Machine-learning estimates, not calculations

| Formula | Theory | Remark | W_sep [J/m^2] |
|---|---|---|---|
| Sr(001) on LiGaO2(100) (β-NaFeO2 structure) | ML-predicted r2SCAN+rVV10 | this method failed a lab check: a work of adhesion's change between two substrates | 2.23 |
| scandium monogermanide (010)/SrPd2 (110) interface | ML-predicted r2SCAN+rVV10 | - | 2.53 |